Machine-learning estimates, not calculations

{"compound": "RuAl(110) on Sc-ended ScB2(0001) (aluminium diboride structure)", "method": "estimated r²SCAN+rVV10", "remark": "this method has passed no lab check, and failed one on pairs that react", "work of interfacial separation per unit area [J m-2]": 3.94}
{"compound": "Pnma Sr2Sn(101) on R-3m NaYS2(0001)", "method": "estimated r²SCAN+rVV10", "interface separation energy [J m-2]": 0.84}
{"compound": "film of AgCoO2 (0001) [P6_3/mmc] on CuAlSe2 (103) [I-42d]", "method": "estimated r²SCAN+rVV10", "interface separation energy [J m-2]": 1.7}
{"compound": "film of CoSi2 (111) [Fm-3m] on NbC (100) [Fm-3m]", "method": "estimated r²SCAN+rVV10", "interface separation energy [J m-2]": 2.28}
{"compound": "film of PtAl (100) [P2_13] on Cu2ZnSnS4 (100) [I-4]", "method": "estimated r²SCAN+rVV10", "remark": "this method failed a lab check: work of separation", "interface separation energy [J m-2]": 1.38}
{"compound": "film of ThGe (100) [Fm-3m] on HfGe2 (010) [Cmcm]", "method": "estimated r²SCAN+rVV10", "interface separation energy [J m-2]": 1.95}
{"compound": "film of Sb2Se3 (101) [Pnma] on KTbS2 (10-14) [R-3m]", "method": "estimated r²SCAN+rVV10", "interface separation energy [J m-2]": 0.36}
{"compound": "film of PdHg (111) [P4/mmm] on CuRhO2 (01-12) [R-3m]", "method": "estimated r²SCAN+rVV10", "remark": "this method failed a lab check: work of separation", "interface separation energy [J m-2]": 1.56}
{"compound": "Fd-3m HfW2(100) on Pnma Ni2Si(001)", "method": "estimated r²SCAN+rVV10", "interface separation energy [J m-2]": 5.14}
{"compound": "Fm-3m Cu(110) on Fm-3m NaCl(110)", "method": "estimated r²SCAN+rVV10", "remark": "this method failed a lab check: work of separation", "interface separation energy [J m-2]": 0.59}
{"compound": "film of Ti2C (110) [Fd-3m] on CuAl (11-2) [C2/m]", "method": "estimated r²SCAN+rVV10", "interface separation energy [J m-2]": 4.07}
{"compound": "film of Ge (110) [Fd-3m] on PbClF (001) [P4/nmm]", "method": "estimated r²SCAN+rVV10", "interface separation energy [J m-2]": 0.25}
{"compound": "film of ScAl3 (110) [Pm-3m] on Zr3AlN (021) [Cmcm]", "method": "estimated r²SCAN+rVV10", "interface separation energy [J m-2]": 2.86}
{"compound": "P-6m2 TaN(11-20) on R-3m Ba3As2O8(0001)", "method": "estimated r²SCAN+rVV10", "remark": "this method failed a lab check: work of separation", "interface separation energy [J m-2]": 1.6}
{"compound": "film of TbMg (110) [Pm-3m] on Bi (01-12) [R-3m]", "method": "estimated r²SCAN+rVV10", "interface separation energy [J m-2]": 1.63}
{"compound": "film of PtSb (10-10) [P6_3/mmc] on SrP (10-10) [P-62m]", "method": "estimated r²SCAN+rVV10", "remark": "this method failed a lab check: work of separation", "interface separation energy [J m-2]": 1.23}
{"compound": "film of ThNi2 (10-10) [P6/mmm] on Ti2O3 (11-20) [R-3c]", "method": "estimated r²SCAN+rVV10", "interface separation energy [J m-2]": 2.37}
{"compound": "Immm V3B4(001) on C2/m SrBi2O4(100)", "method": "estimated r²SCAN+rVV10", "remark": "this method failed a lab check: work of separation", "interface separation energy [J m-2]": 1.53}
{"compound": "film of TeO2 (101) [P4_12_12] on CuBS2 (103) [I-42d]", "method": "estimated r²SCAN+rVV10", "interface separation energy [J m-2]": 0.56}
{"compound": "film of TiGe2 (111) [Fddd] on Hf (10-11) [P6_3/mmc]", "method": "estimated r²SCAN+rVV10", "interface separation energy [J m-2]": 3.5}
{"compound": "Pnma IrGe(011) on R-3m Ti5Al2C3(0001)", "method": "estimated r²SCAN+rVV10", "interface separation energy [J m-2]": 4.35}
{"compound": "film of Ge2ON2 (110) [Cmc2_1] on BaSiN2 (010) [Cmce]", "method": "estimated r²SCAN+rVV10", "interface separation energy [J m-2]": 1.09}
{"compound": "film of NbN (10-10) [P-6m2] on Tm (0001) [P6_3/mmc]", "method": "estimated r²SCAN+rVV10", "interface separation energy [J m-2]": 3.91}
{"compound": "Pm-3m LaPb3(111) on Pm-3m Ti3AlC(111)", "method": "estimated r²SCAN+rVV10", "interface separation energy [J m-2]": 2.33}